These calculated values have been blurred a little, so none is exact.

Our approximate r²SCAN with HSE06 band edges estimate of the n-SBH for MoIr on ZnO(0001) (remark: this method failed its lab check) is 0.7 eV.
Going by approximate r²SCAN+rVV10, the reversible work per unit area to separate the interface into two free surfaces for V(110) on ZrO2(111) (baddeleyite structure) (remark: this method failed a lab check: a work of adhesion's change between two substrates) should be 2.3 J/m2.
This section concerns the ZrSSe/MoSeS vdW heterojunction (remark: this method failed a lab check: barrier for holes), whose valence band offset ΔEv (positive if lower in ZrSSe) in approximate r²SCAN+rVV10 with HSE06 band edges is -0.02 eV.
For a Ga–vacancy defect pair (Ga_Zn–V_In) in InGaZnO4 (P2/m, monoclinic, ordered arrangement of the alloy atoms) (remark: Ga_Zn–v_In(0) can rearrange into a lower defect; Ga_Zn–v_In can rearrange into a lower defect; the host may rearrange around v_In(0)), the approximate DFT-HSE06 binding energy of the complex (neutral defects, isolated defects minus complex) is about 1.7 eV.
The approximate r²SCAN+rVV10 with HSE06 band edges functional places the valence band offset ΔEv (positive if lower in MgB9N) for the orthorhombic TaVO5(101)/rhombohedral MgB9N(10-11) heterointerface at about -2.8 eV.
The value we adopt for the approximate r²SCAN (VASP, relaxed, k points: 4) E_seg (bulk → site) of S substituting for Si in atomic plane 4 of the interface between amorphous Ti0.33(Si,Ge)0.67 and Si0.5Ge0.5 (site 1, coordinated by 1 Ge and 3 Si, sample 4) is 0.0 eV.
Evaluating the dopant energy in bulk AlN relative to bulk GaN for interfacial N-site P in the AlN/GaN(0001) heterostructure (2.85 x 10^14 cm^-2) with approximate DFT-r2SCAN gives 1.5 eV.
Next is the monoclinic HgCdO2(100)/cubic BeS(110) heterointerface, where approximate r²SCAN+rVV10 with HSE06 band edges puts the conduction band offset ΔEc (positive if lower in BeS) at -2.58 eV.
Question: For a F–Ti defect pair (F_O–Ti_Hf) in HfO2 (Pca2_1, orthorhombic) (remark: the host may rearrange around Ti_Hf(+2)), what is the binding energy of the complex (Fermi level at the host's own trapped hole's level, isolated defects minus complex) in approximate DFT-HSE06? Answer: about 0.14 eV.
The approximate dielectric-dependent hybrid+SOC valence band offset ΔEv (positive if lower in SrSn0.5Ti0.5O3) for BaTiO3/SrSn0.5Ti0.5O3 on SrSn0.5Ti0.5O3(001) is about 0.5 eV.
Note on the rhombohedral GeSb2Te4(0001)/stannite-type Ag2ZnSnS4(110) heterointerface: valence band offset ΔEv (positive if lower in Ag2ZnSnS4) with approximate r²SCAN+rVV10 with HSE06 band edges is 1.1 eV.
For a Mg–O defect pair (Mg_C–O_C) in C (Fd-3m, cubic), the Ec − ε(0/-) expected from approximate DFT-HSE06 is about 3.38 eV.
For interstitial In (In_i) diffusion in MgO (Fm-3m, cubic, rock-salt, q=+3) (remark: In r2SCAN a form with the displaced host atom further from the guest, or the host further rearranged, lies up to 0.9 eV below the lowest compact form), the migration barrier in all three dimensions at the approximate DFT-HSE06 level of theory is about 1.85 eV.
